# Output of a DFT surrogate for real and hypothetical materials (not first-principles results)

Q: What does ML-PBEsol+U give for BaMnAsF (P4/nmm) (remark: without LO-TO splitting)?
A: The highest zone-center phonon is 263 cm⁻¹.

Q: What does ML-r²SCAN+rVV10 give for a (110)-oriented potassium metatantalate surface (Pm-3m)?
A: The surface energy is 1.4 J/m².

Q: What does ML-DFT (r2SCAN) give for a (310)-oriented Pt4RbGe4 surface (I4/m)?
A: The work function is 3.8 eV.

Task: estimate the ML-DFT (r2SCAN) result for FeNiK6H2S4O12Cl4 (Cm).
Answer: predicted band gap 1.4 eV

Q: What does ML-r²SCAN+rVV10 give for amorphous In0.33Te0.67 (remark: a learned potential made the glass)?
A: The density is 5.7 g/cm³.

Q: What does ML-r²SCAN+rVV10 give for NiYKBr6 (P-31c)?
A: The hole mass is 6 m_e.

Task: estimate the ML-DFT (r2SCAN) result for amorphous Zn58Al42 oxide (remark: a learned potential made the glass).
Answer: static dielectric constant 10

Task: estimate the ML-r²SCAN+rVV10 result for amorphous SiGeOxNy (Si:Ge = 53:47, O:N = 39:61) (remark: a learned potential made the glass).
Answer: Young's modulus 144 GPa

Task: estimate the ML-DFT (r2SCAN) result for a (0001)-oriented Bi20Se3 surface (P-3m1).
Answer: work function 4.4 eV

Task: estimate the ML-DFT (r2SCAN) result for a Re3B/N-terminated diamond(001) Schottky junction.
Answer: interface energy 4.0 J/m²

Q: What does ML-r²SCAN+rVV10 with HSE06 band edges give for CuAu(101)/andalusite-type Al2SiO5(101)?
A: The electron barrier is 3.1 eV.

Q: What does ML-DFT (r2SCAN) give for Ti4NbCN4 (F-43m)?
A: The predicted band gap is 0.0 eV.